A machine-learned model estimated all of the following values to approximate the stated functional; they are not calculations or measurements. Some random noise has been added.

Q: What is the ML-estimated HSE06 interstitial-to-cluster binding energy for an extra Cu atom between lattice sites added to a cluster of one Se substituted next to a vacancy in germanium (remark: all defects neutral)? A: 3.41 eV.
The value we adopt for the ML-estimated HSE06 pairwise binding energy of a defect pair in silicon with F on the Si sublattice next to vanadium occupying one Si site (remark: all defects neutral) is 2.50 eV.
Note that the ML-estimated HSE06 pair binding strength (energy by which the neutral pair lies below its separate neutral constituents) for the vanadium interstitial directly beside substitutional Fe on the Ge site in germanium is 2.51 eV.
Going by ML-estimated HSE06, the total neutral-cluster binding energy for the dopant-decorated vacancy Te2S2V in Si (Fd-3m) should be 11.26 eV.
Q: What is the ML-estimated HSE06 binding energy for C at an interstitial site and Ga occupying one Si site in adjacent positions in the SiGe, ordered as zinc blende (the real alloy is random) lattice (remark: all defects neutral)? A: about 1.02 eV.
